{"compound": "a-La0.35Si0.24Al0.23Y0.18O1.62", "method": "ML-r²SCAN with HSE06's shift", "remark": "a learned potential made the glass; this method failed a lab check", "estimated Tauc-plot optical bandgap [eV]": 5.99}
{"compound": "Li2ScZn5CoNi2", "space_group": "#225", "method": "ML-r2SCAN", "ω_p [eV]": 3.42}
{"compound": "Sr4HfSb2WO12", "space_group": "#123", "method": "ML-r²SCAN+U", "hole mass [m_0]": 0.63}
{"compound": "barium gallium antimonide Ba3Ga3Sb5", "space_group": "#167", "method": "ML-r²SCAN and r²SCAN+rVV10", "optical permittivity ε_opt": 12.7}
{"compound": "cubic Laves phase YNi2(110) contact on rhombohedral SrCN2(01-12)", "method": "ML-r²SCAN+rVV10 with HSE06 band edges", "remark": "this method failed a lab check", "Schottky barrier height for electrons [eV]": 1.39}
{"compound": "ordered Hg0.125Cd0.875Te", "space_group": "#216", "system": "Li substitutional on Hg (Li_{Hg})", "method": "ML-r²SCAN+rVV10 with HSE06 band edges", "remark": "further charges may be stable", "transition level ε(−/0) measured from the VBM [eV]": 0.04}
{"compound": "K16Zn8Al16Se37S2", "space_group": "#1", "system": "neutral Zn vacancy (V_{Zn}), Zn-rich", "method": "ML-r2SCAN", "formation enthalpy [eV]": 0.72}
{"compound": "AlN(0001)–ZrPt3 interface", "method": "ML-r²SCAN with HSE06 band edges", "remark": "this method failed a lab check", "Schottky barrier height for electrons [eV]": 3.12}
{"compound": "yttrium tin selenide Y2SnSe", "space_group": "#141", "system": "(100) facet", "method": "ML-r²SCAN+rVV10", "WF [eV]": 3.80}
{"compound": "ordered PbHf0.2Ti0.8O3", "space_group": "#35", "system": "(170) facet", "method": "ML-r²SCAN+rVV10", "surface energy σ [J/m2]": 1.15}
{"compound": "Cd(0001) deposited on Ti-terminated TiB2(0001)", "method": "ML-r²SCAN+rVV10", "remark": "this method failed a lab check", "work of separation [J/m2]": 3.02}
{"compound": "SrLiGe4Pb2Br15", "space_group": "C2", "method": "ML-r²SCAN+rVV10", "ΔH_f [eV per atom]": -1.00}